Surrogate-model predictions

We ran ML-estimated HSE06 on the As_Si-Mn_i pair in diamond cubic Si (space group Fd-3m) and found that its binding energy with the Fermi level at the conduction band's bottom is 0.36 eV.